Surrogate-model predictions

2H-MoS2, Cl_S-Ni_i pair
functional: ML-predicted HSE06
binding energy (positive if they attract) (between neutral defects): 0.09 eV

zinc-blende InP (F-43m), complex of one Te atom in place of a host P atom and As occupying one In site at nearest-neighbour separation
functional: ML-predicted HSE06
energy gain upon As_In(+2) + Te_P(+1) → As_In–Te_P(+3): -0.77 eV

α-Al2O3, Zr_Al-Mn_i complex
functional: estimated HSE06
energy released by the reaction Zr_Al(+1) + Mn_i(+3) → Zr_Al–Mn_i(+4): -1.07 eV

β-Ga2O3, nearest-neighbour configuration of substitutional Ba on the Ga site and a single Ga vacancy
functional: estimated HSE06
remark: shallow levels aren't counted
position of the 0/-1 level above the VBM: 1.81 eV